Approximate values from a learned model for known or invented materials.

- GaCo3P4 (-212) surface [P-1, No. 2]: ML-DFT (r2SCAN) specific surface energy 1.25 J/m^2
- Pr2GaP4 [Pnma, No. 62]: ML-DFT-PBEsol bulk modulus 77 GPa